Machine-learning estimates, not calculations

## Pm-3n W(110) on Fm-3m Rb2PbCl6(110)
ML-r2SCAN+rVV10 results
remark: this method failed a lab check: work of separation
work of separation: 1.96 J/m²

## BaSiF6(11-20) (R-3m)/HfS3(001) (P21/m)
ML-r2SCAN+rVV10 results
work of separation: 0.22 J/m²